Learned estimates of DFT results for known or invented materials (not calculations)

ML-TASK gives Ga$_2$YN$_3$ (Cmc2$_1$) an estimated bandgap energy of 3.07 eV.
ML-HSE06 + SOC predicts that In0.25Ga0.75As0.1875P0.8125/Al0.6875Ga0.3125P on GaAs(001) (remark: this method failed a lab check) has a conduction band step from the first layer to the second layer of -0.37 eV.
ML-r2SCAN+rVV10 with HSE06 band edges predicts that V$_{\mathrm{P}}$ in In$_4$HgP$_4$Se (R3m) (remark: further charges may be stable) has a (0/+) thermodynamic transition level above the valence band edge of 0.77 eV.
ML-r²SCAN gives the (110) surface of Zn2GeO4 (Imma) (from the bulk band edges) a VBM depth below vacuum of 6.30 eV.